Estimates for ideal, clean interfaces

formula & functional & W_sep [J/m^2] \\
\hline
film of CaPtO₃(010) on CaCrO₄(101) & ML-predicted r2SCAN+rVV10 & 2.04 \\